ML estimates for real and hypothetical materials (not simulated directly).

ML-DFT (r2SCAN) gives rhombohedral NiCoTaB2 in R3m a reflectivity at the dip wavelength of 44.5 %.

ML-DFT (r2SCAN) predicts that Pt4Au5P in P-42m has an unscreened plasma energy (minimum over polarisation directions) of 4.04 eV.